// PtMoO4: ML-estimated static dielectric constant is 8.7
// Ba1.9Sr0.1YbCe0.018NbO6.036: ML-estimated static dielectric constant is 35.3
// BaSi2(BiO4)2: ML-estimated static dielectric constant is 20.2
// Mn0.96Zn0.04O: ML-estimated static dielectric constant is 20.9
// MgMoO3: ML-estimated static dielectric constant is 17.2
// Ru3Ti2(PbO3)5: ML-estimated static dielectric constant is 689